Estimates, from a fitted model

# ML-estimated Debye temperature [kelvin]
CaMgP3 | 442
Fm-3m Rb0.4Cs0.6Br | 126
EuCo$_{4}$B$_{4}$ | 518
RuP$_{3}$ | 571
PrAl8Si0.51Au4.49 | 310
KSi$_{0.1}$Sn$_{0.9}$Sb | 184
Tb2Se3 | 239
LaMn$_{4}$Si$_{2}$ | 415